# Properties predicted by machine learning for known or invented materials (not first-principles results)

[ML-DFT (r2SCAN)] YScAg6 in C2/m, no. 12, Sc–Ag antisite pair, charge: 0: ΔE for site exchange of a nearby atom pair = 0.94 eV
[ML-DFT (r2SCAN)] Ca2Hf7O16 in R-3, no. 148, Ca–Hf antisite pair, charge: 0: ΔE for site exchange of a nearby atom pair = 1.64 eV
[ML-r2SCAN+rVV10] HgZn2In4Se9 in C2, Hg and In on each other's sites, charge: 0: ΔE for site exchange of a nearby atom pair = 0.37 eV
[ML-DFT (r2SCAN)] Ni4Al23 in P6_3/mmc, no. 194, Al–Ni antisite pair, charge: 0: ΔE for site exchange of a nearby atom pair = 1.49 eV
[ML-DFT (r2SCAN)] DyPdSn in P-62m, Pd and Sn on each other's sites, charge: 0: ΔE for site exchange of a nearby atom pair = 1.52 eV
[ML-r2SCAN+rVV10] MgIn2SeS3 in P4_1, no. 76, Se–Mg antisite pair, charge: 0: ΔE for site exchange of a nearby atom pair = 3.42 eV
[ML-DFT (r2SCAN)] Hf2Ni2Y in P4/mbm, Y and Ni on each other's sites, charge: 0: ΔE for site exchange of a nearby atom pair = 2.88 eV
[ML-DFT (r2SCAN)] BaZn2O3 in Cc, no. 9, Ba–Zn antisite pair, charge: 0: ΔE for site exchange of a nearby atom pair = 2.79 eV
[ML-DFT (r2SCAN)] FrRaSiPN4 in Cmc2_1, no. 36, Ra–Si antisite pair, charge: 0: ΔE for site exchange of a nearby atom pair = 6.52 eV
[ML-DFT (r2SCAN)] Ti4MnPd15 in P4/mmm, no. 123, Ti–Pd antisite pair, charge: 0: ΔE for site exchange of a nearby atom pair = 0.83 eV
[ML-r2SCAN+rVV10] CdMo3Se6S in R3m, Se and Mo on each other's sites, charge: 0: ΔE for site exchange of a nearby atom pair = 6.34 eV
[ML-DFT (r2SCAN)] Ta2Mo9 in C2/m, no. 12, Ta–Mo antisite pair, charge: 0: ΔE for site exchange of a nearby atom pair = -0.02 eV
[ML-r2SCAN+rVV10] Ba2Ti2SiO7 in P-1, Ba and Si on each other's sites, charge: 0: ΔE for site exchange of a nearby atom pair = 6.26 eV
[ML-DFT (r2SCAN)] MnCdAg4P8O24 in P222_1, no. 17, Ag–Mn antisite pair, charge: 0: ΔE for site exchange of a nearby atom pair = 0.29 eV
[ML-DFT (r2SCAN)] BaMg2As2 in Pnma, no. 62, As–Mg antisite pair, charge: 0: ΔE for site exchange of a nearby atom pair = 4.15 eV
[ML-DFT (r2SCAN)] Hf5Al2C3 in R-3m, Al and Hf on each other's sites, charge: 0: ΔE for site exchange of a nearby atom pair = 3.65 eV